These calculated values have been blurred a little, so none is exact.

Approximate HSE | a Mn–vacancy defect pair (MnGa–VGa) in wurtzite GaN (P6₃mc, No. 186) | binding energy (positive if they attract) (Mn_Ga(-1) + v_Ga(-1) → Mn_Ga–v_Ga(-2)) | about 1.4 eV
Estimated migration barrier (along [0 0 1]) for Cr migration by the interstitial mechanism in SiO2 (P3221, α-quartz, charge +2, unpaired electrons: 4) (approximate r²SCAN): about 0.08 eV.
Note that the approximate r²SCAN migration barrier (within the (0 0 1) plane) for N diffusing interstitially in tetragonal SnO (P4/nmm, No. 129, 1- charge state) (remark: In r2SCAN a form with the displaced host atom further from the guest, or the host further rearranged, lies up to 0.5 eV below the lowest compact form) is about 0.7 eV.
In this work, the transition level above valence band (+1/0) for a Sc vacancy defect (VSc) in cubic Sc₂O₃ (Ia-3, No. 206) (remark: the host may rearrange around v_Sc(+1)) at the approximate r²SCAN level is -0.2 eV.
According to approximate HSE, the binding energy (positive if they attract) (Fermi level at the conduction band's bottom) for a B–O defect pair (BSi–ON) in β-Si₃N₄ (remark: the host may rearrange around O_N(-3); some electrons of O_N(-3) may be the host's own) equals about -1.74 eV.
If approximate HSE is used for B on Al's site next to Ge on Al's site in wurtzite AlN (P63mc), the resulting metastable transition level below conduction band (+1/0) is about 1.4 eV.
In the case of Si on In's site next to Ti on In's site in bixbyite In2O3 (Ia-3), the binding energy (positive if they attract) (between neutral defects) from approximate HSE is 0.30 eV.
The approximate HSE value of the binding energy (positive if they attract) (Fermi level at the conduction band's bottom) for a F–F defect pair (FO–FO) in α-quartz GeO₂ (P3₁21, No. 152) is about 0.1 eV.
For a system consisting of an In2Se3-down/In2Se3-up heterobilayer (remark: unreliable, as it has next to no gap), the approximate r2SCAN+rVV10 with HSE06 band edges electron barrier from the lower sheet into the upper is about 1.49 eV.
In the case of an O–O defect pair (ON–ON) in sinoite (Si₂N₂O) (remark: the host may rearrange around O_N–O_N(0); the host may rearrange around O_N–O_N(-1)), the transition level below conduction band (0/-1) from approximate HSE is about 0.65 eV.
